Cu(111)/LaPO₄(010) was studied in ML-r2SCAN+rVV10 with HSE06 band edges, where its Schottky barrier to the conduction band equals 3.62 eV. CuZn(110) on YF3(001) (β-YF3 structure) was studied in ML-r2SCAN+rVV10 with HSE06 band edges, where its Schottky barrier to the conduction band equals 4.30 eV. Ga(010)/ZnO(101̄0) was studied in ML-r2SCAN+rVV10 with HSE06 band edges, where its Schottky barrier to the conduction band equals -0.09 eV. Zn(0001)/Sr-terminated SrZrO₃(010) was studied in ML-r2SCAN+rVV10 with HSE06 band edges, where its Schottky barrier to the conduction band equals 1.82 eV. Within ML-r2SCAN+rVV10 with HSE06 band edges, Zn(0001)/ZnGa₂O₄(001) is found to have a Schottky barrier to the conduction band of 0.79 eV. Within ML-r2SCAN+rVV10 with HSE06 band edges, Pb(111)/LiYF₄(112) is found to have a Schottky barrier to the conduction band of 3.74 eV. Fe(110)/BaSO₄(001) was studied in ML-r2SCAN+rVV10 with HSE06 band edges, where its Schottky barrier to the conduction band equals 3.59 eV. Within ML-r2SCAN+rVV10 with HSE06 band edges, Pb(001) on KBr(001) (rock salt structure) is found to have a Schottky barrier to the conduction band of 2.53 eV. Rh(001)/polar orthorhombic hafnia-type ZrO₂(110) was studied in ML-r2SCAN+rVV10 with HSE06 band edges, where its Schottky barrier to the conduction band equals 2.59 eV. Pd(111)/ScPO₄(100) was studied in ML-r2SCAN+rVV10 with HSE06 band edges, where its Schottky barrier to the conduction band equals 2.67 eV. Within ML-r2SCAN+rVV10 with HSE06 band edges, AgMg(110) on TiO2(110) (rutile structure) is found to have a Schottky barrier to the conduction band of 0.40 eV. Within ML-r2SCAN+rVV10 with HSE06 band edges, Ni(111)/La-terminated La₂SiO₅(010) is found to have a Schottky barrier to the conduction band of 2.52 eV. Ir(111) on Ga2O3(100) (β-gallia structure) was studied in ML-r2SCAN+rVV10 with HSE06 band edges, where its Schottky barrier to the conduction band equals 0.96 eV. Tl(0001)/Ta₃N₅(011) was studied in ML-r2SCAN+rVV10 with HSE06 band edges, where its Schottky barrier to the conduction band equals 0.00 eV. Within ML-r2SCAN+rVV10 with HSE06 band edges, Al(111)/Sr-terminated SrHfO₃(010) is found to have a Schottky barrier to the conduction band of 1.41 eV. Within ML-r2SCAN+rVV10 with HSE06 band edges, Sb(0001)/AlF₃(101̄0) is found to have a Schottky barrier to the conduction band of 2.19 eV. Cr(110) on Si3N4(0001) (α-silicon nitride structure) was studied in ML-r2SCAN+rVV10 with HSE06 band edges, where its Schottky barrier to the conduction band equals 3.67 eV. Within ML-r2SCAN+rVV10 with HSE06 band edges, Al(001)/LaScO₃(010) is found to have a Schottky barrier to the conduction band of 2.15 eV. Re(0001)/ZnO(112̄0) was studied in ML-r2SCAN+rVV10 with HSE06 band edges, where its Schottky barrier to the conduction band equals -0.01 eV. Within ML-r2SCAN+rVV10 with HSE06 band edges, Ta(110)/WO₃(001) is found to have a Schottky barrier to the conduction band of -0.04 eV. Within ML-r2SCAN+rVV10 with HSE06 band edges, Be(0001)/ZnWO₄(010) is found to have a Schottky barrier to the conduction band of 0.58 eV. Y(0001)/ZnWO₄(010) was studied in ML-r2SCAN+rVV10 with HSE06 band edges, where its Schottky barrier to the conduction band equals 0.46 eV. Within ML-r2SCAN+rVV10 with HSE06 band edges, Ir(001)/HfSiO₄(100) is found to have a Schottky barrier to the conduction band of 3.27 eV. Rh(001)/YVO₄(110) was studied in ML-r2SCAN+rVV10 with HSE06 band edges, where its Schottky barrier to the conduction band equals 0.69 eV. CuZn(110)/corundum-type In₂O₃(011̄2) was studied in ML-r2SCAN+rVV10 with HSE06 band edges, where its Schottky barrier to the conduction band equals -0.12 eV. Re(0001)/SrO-terminated SrTiO₃(001) was studied in ML-r2SCAN+rVV10 with HSE06 band edges, where its Schottky barrier to the conduction band equals 0.64 eV. Os(0001)/LiF(110) was studied in ML-r2SCAN+rVV10 with HSE06 band edges, where its Schottky barrier to the conduction band equals 6.29 eV. Within ML-r2SCAN+rVV10 with HSE06 band edges, Pt(001)/YAlO₃(001) is found to have a Schottky barrier to the conduction band of 4.24 eV. Within ML-r2SCAN+rVV10 with HSE06 band edges, Tl(0001)/Y₂O₃(110) is found to have a Schottky barrier to the conduction band of 2.30 eV. Within ML-r2SCAN+rVV10 with HSE06 band edges, Zn(0001)/baddeleyite-type HfO₂(1̄11) is found to have a Schottky barrier to the conduction band of 1.61 eV. Within ML-r2SCAN+rVV10 with HSE06 band edges, AgMg(110) on Sr-ended SrSnO3(010) (orthorhombic perovskite structure) is found to have a Schottky barrier to the conduction band of 0.19 eV. In(101)/BaSO₄(100) was studied in ML-r2SCAN+rVV10 with HSE06 band edges, where its Schottky barrier to the conduction band equals 2.90 eV.